orthorhombic scandium titanium germanide Sc2Ti2Ge7 (#71) was studied in ML-r2SCAN, where its plasma energy equals 3.30 eV.
Within ML-r2SCAN, monoclinic Pt2AlZn intermetallic (#10) is found to have a K0 of 192 GPa.
Within ML-r2SCAN+U, monoclinic PbNb2(As2O7)3 (#14) is found to have a K0 of 46.0 GPa.
monoclinic BC2N (#8) was studied in ML-r2SCAN, where its hole effective mass mh* equals 0.49 mₑ.